Estimates for ideal, clean interfaces

{"compound": "hcp Tl(0001) grown on cubic LaSn3(111)", "method": "ML-r²SCAN+rVV10", "work of separation [J m-2]": 1}
{"compound": "tetragonal MoSi2(110) grown on orthorhombic CaAg(010)", "method": "ML-r²SCAN+rVV10", "work of separation [J m-2]": 2}
{"compound": "cubic TiIr3(100) grown on NaCl-type ThGe(100)", "method": "ML-r²SCAN+rVV10", "work of separation [J m-2]": 4.2}
{"compound": "trigonal Ti2O(01-11) grown on cubic LuS(100)", "method": "ML-r²SCAN+rVV10", "work of separation [J m-2]": 1.5}
{"compound": "Tl(0001)/PdSi(111) (MnP type) interface", "method": "ML-r²SCAN+rVV10", "remark": "this method has passed no lab check, and failed one on pairs that react", "work of separation [J m-2]": 1.4}
{"compound": "zinc-blende ZnTe(110) grown on cubic K2Se(110)", "method": "ML-r²SCAN+rVV10", "work of separation [J m-2]": 0.5}
{"compound": "cubic Li2S(111) grown on trigonal CaZn2P2(0001)", "method": "ML-r²SCAN+rVV10", "work of separation [J m-2]": 1.1}
{"compound": "D022 NbGa3(001) grown on L12 ScRh3(100)", "method": "ML-r²SCAN+rVV10", "work of separation [J m-2]": 5.5}
{"compound": "hexagonal Ti5Si3(10-10) grown on hexagonal TaB2(10-11)", "method": "ML-r²SCAN+rVV10", "work of separation [J m-2]": 4.1}
{"compound": "P-31c Ti6O(10-10) on Pnma TiSi(210)", "method": "ML-r²SCAN+rVV10", "work of separation [J m-2]": 3.6}
{"compound": "rhombohedral Bi3Se4(0001) grown on C15 YRh2(100)", "method": "ML-r²SCAN+rVV10", "work of separation [J m-2]": 2.7}
{"compound": "trigonal CaMg2Sb2(0001) grown on tetragonal Sr2TiO4(001)", "method": "ML-r²SCAN+rVV10", "work of separation [J m-2]": 1.2}
{"compound": "trigonal CaMg2As2(0001) grown on cubic GaSb(111)A", "method": "ML-r²SCAN+rVV10", "work of separation [J m-2]": 0.9}
{"compound": "rhombohedral RbTbSe2(10-14) grown on rhombohedral RbIO3(11-20)", "method": "ML-r²SCAN+rVV10", "work of separation [J m-2]": 0.5}
{"compound": "perovskite CaSnO3(010) grown on tetragonal CaHI(001)", "method": "ML-r²SCAN+rVV10", "work of separation [J m-2]": 0.4}
{"compound": "cubic Ir(110) grown on cubic GeTe(100)", "method": "ML-r²SCAN+rVV10", "remark": "this method failed a lab check: work of separation", "work of separation [J m-2]": 3}